Surrogate-model predictions for possibly hypothetical materials (not simulated directly):

[ML-r2SCAN+rVV10] bilayer HfSiS (remark: this method failed a lab check): separation energy per unit area = 0.438 J/m2
[ML-r2SCAN+rVV10] Cu3AsPd2F12 [Ibam]: shear elastic modulus = 19.6 GPa
[an ML model of the study of adsorption in HSE06+D4 (starting from r2SCAN's structures)] IrOsVZn [Cm], (001) surface plane: E_ads of OH (HSE06+D4) = -0.61 eV
[ML-r2SCAN+U] Ga2O7V2 [Fd-3m] (remark: without LO-TO splitting): highest-frequency Γ mode without LO–TO splitting = 786 cm⁻¹